Machine-learning estimates, not calculations

ML-HSE06 run on alpha-Al2O3 (space group R-3c, no. 167), Li-on-Al substitution neighboring a Be-on-Al substitution (Li_Al–Be_Al) (remark: shallow levels aren't counted) finished: (−1/−2) level relative to the valence band maximum = 1.83 eV
ML-HSE06 run on hafnon (HfSiO4), Zr-on-Si substitution neighboring an Y-on-Si substitution (Zr_Si–Y_Si) (remark: shallow levels aren't counted) finished: (0/−1) level relative to the valence band maximum = 1.22 eV
surrogate HSE06 run on N2 O1 Si2 (space group Cmc21, no. 36), N vacancy neighboring a Mn-on-Si substitution (V_N–Mn_Si) (remark: shallow levels aren't counted) finished: (−2/−3) level relative to the valence band maximum = 5.71 eV
ML-estimated HSE06 run on low quartz (SiO2), Cu in an interstitial position neighboring a N-on-O substitution (Cu_i–N_O) (remark: shallow levels aren't counted) finished: (+2/+1) level relative to the valence band maximum = 0.73 eV